Q: What does ML-DFT-r2SCAN give for V3Zn5 [P4/mmm]?
A: The elastic constant (C13) is 87 GPa.

Task: estimate the ML-DFT-r2SCAN result for Zr3Rh4P4 [Immm].
Answer: elastic constant (C13) 142 GPa

Q: What does ML-DFT-r2SCAN give for In2BiSb4TeAu8 [I4/mmm]?
A: The elastic constant (C13) is 60 GPa.

Q: What does ML-DFT-r2SCAN give for SrCa3GeSi3 [Pmm2]?
A: The elastic constant (C13) is 26 GPa.

Q: What does ML-DFT-r2SCAN give for Mg4As2O [I4/mmm]?
A: The elastic constant (C13) is 40 GPa.

Q: What does ML-DFT-r2SCAN give for Ca2Zn2Ga3Pd4Pt2 [Pm]?
A: The elastic constant (C13) is 88 GPa.

Q: What does ML-DFT-r2SCAN give for SrCa14Zr14AsPd22 [Cmm2]?
A: The elastic constant (C13) is 54 GPa.

Q: What does ML-DFT-r2SCAN give for NaSiTaO5 [C2/c]?
A: The elastic constant (C13) is 59 GPa.

Q: What does ML-DFT-r2SCAN give for Sr2CaSi [Cmcm]?
A: The elastic constant (C13) is 15 GPa.

Task: estimate the ML-DFT-r2SCAN result for NdPbCuS3 [Pnma].
Answer: elastic constant (C13) 41 GPa

Task: estimate the ML-DFT-r2SCAN result for NdAuGa [Pnma].
Answer: elastic constant (C13) 63 GPa

Task: estimate the ML-DFT-r2SCAN result for TiN2 [P21/c].
Answer: elastic constant (C13) 136 GPa

Task: estimate the ML-r2SCAN+rVV10 result for AlAgGePbS5 [I-4].
Answer: elastic constant (C13) 32 GPa

Task: estimate the ML-DFT-r2SCAN result for PaFe2 [R-3m].
Answer: elastic constant (C13) 88 GPa

Q: What does ML-r2SCAN+U give for Ba3RaCo2H12O12 [C222]?
A: The elastic constant (C13) is 35 GPa.

Q: What does ML-r2SCAN+rVV10 and r2SCAN give for Ba3La6Te4S8 [C2/m]?
A: The elastic constant (C13) is 31 GPa.